Estimates, from a fitted model

Columns: ML-estimated band gap [electron-volts]; ML-estimated thermal conductivity [W/(m K)]; ML-estimated bulk modulus B [GPa]; ML-estimated high-frequency dielectric constant
CaTe4SiAg2, 1.17 0.52 34.6 8.9
Fd-3m CsTi0.11W1.89O6, 2.89 1.8 103 4.39
Cu<sub>0.635</sub>Gd<sub>0.372</sub>Bi<sub>0.248</sub>Ge<sub>0.375</sub>S<sub>2</sub>, 1.71 0.68 58 8.1
NaNdBeZn4Te7, 1.61 0.9 38.2 7.7
P<sub>2</sub>SCl<sub>8</sub>O<sub>3</sub>, 3.21 1.0 8.3 3.00
KAlF<sub>3.94</sub>Cl<sub>0.06</sub>, 10.75 3.5 62 1.87
Tl0.992Lu1.046Ga0.05Gd0.03S2, 2.05 1.1 51 7.0
InTe<sub>0.4</sub>Se<sub>0.6</sub>, 0.96 1.9 31.0 8.8
Sn2SiSe4, 1.57 0.73 24.1 9.6
Ca<sub>2.97</sub>Ba<sub>0.03</sub>AsN, 1.45 2.9 65 7.4
K<sub>2</sub>Rb<sub>2</sub>LiTaS<sub>5</sub>, 3.11 0.74 17.1 3.42
Mo<sub>0.9</sub>W<sub>0.1</sub>Se<sub>2</sub>, 1.50 26 46.7 13.4
SrNiSnO<sub>3</sub>F<sub>2</sub>, 3.37 3.0 92 3.05
NaYb(YS3)2, 1.93 1.8 58 5.4
SiS<sub>1.99</sub>Te<sub>0.01</sub>, 3.41 6.5 17.3 4.26
I-4 Zn(YSe2)2, 1.93 1.8 58 6.2